Approximate values from a learned model for materials that may not exist (not simulated directly)

ML-r²SCAN+rVV10 run on amorphous Se75Al17Fe8 oxide (remark: a learned potential made the glass) finished: formation energy E_f = -1.45 eV/atom
ML-r²SCAN+rVV10 run on monoclinic Cs₂BaCd₂S₄ in No. 12 finished: me* = 0.34 m₀
an ML model of the study of adsorption in HSE06+D4 (starting from r²SCAN's structures) run on tetragonal Cu₂BaSnTe₄ in No. 82, (110) slab finished: CO adsorption energy (HSE06+D4) = -0.74 eV
ML-r²SCAN+rVV10 run on P6₃/mmc Ti₂AlC(0001) on F-43m GaAs(110) (remark: this method failed a lab check) finished: separation work = 3.07 J m⁻²
ML-r2SCAN run on monoclinic Cd₂BeO₃ in No. 15 (remark: without LO-TO splitting) finished: ω_max(Γ) = 841 1/cm
ML-r²SCAN+rVV10 on a learned potential's paths run on BeCdTe2 in P-4m2, Te migration by the vacancy mechanism, charge: -2, path: the easiest finished: E_mig = 1.29 eV
ML-HSE06 run on Ra21FeGe7SbO39 in P21 finished: electronic contribution to the dielectric constant = 3.43
ML-r²SCANh run on monoclinic Zn₁₈Pt₃Al₂₀As₁₉S₂₀ in No. 8 finished: estimated band gap = 0.69 eV
ML-r²SCAN+rVV10 run on monolayer h-BN on As(01-12) finished: unrelaxed separation energy per unit area = 0.29 J m⁻²
ML-HSE06 run on monoclinic V₆OF₁₁ in No. 5 finished: electronic contribution to the dielectric constant = 3.95
ML-r2SCAN run on hexagonal LaYZn₂Ge₂ in No. 194 finished: modulus of rigidity = 58 GPa
ML-HSE06 with spin–orbit coupling run on In₀.₆₈₇₅Ga₀.₃₁₂₅As/In₀.₇₅Ga₀.₂₅As₀.₃₁₂₅P₀.₆₈₇₅ heterojunction, coherently strained to (001)-oriented In₀.₃₇₅Al₀.₆₂₅As (remark: this method failed a lab check) finished: conduction band step from the first layer to the second layer = 0.32 eV
ML-r²SCAN, quasi-harmonic to first order run on tetragonal Y₅Zr₃Si₅ in No. 92 finished: r²SCAN orientation-averaged coefficient of linear thermal expansion at room temperature = 8.6 10⁻⁶/K
ML-HSE06 run on tetragonal ZrGeO₄ in No. 113, neutral oxygen vacancy (V_O), O-rich finished: formation enthalpy = 4.80 eV
ML-r²SCAN+rVV10 run on a-Al₁₉In₁₆Te₄₀Se₂₅ (remark: a learned potential made the glass) finished: Young's modulus = 26.6 GPa
ML-r²SCAN+rVV10 run on monoclinic BaSiSe₃ in No. 12, (131) slab finished: surface energy σ = 0.39 J m⁻²